Approximate values from a learned model for real and hypothetical materials (not first-principles results):

MgAgAlF6 in P312
functional: ML-r²SCAN shifted to the HSE06 gap
direct absorption edge (α = 10 μm⁻¹): 8.4 eV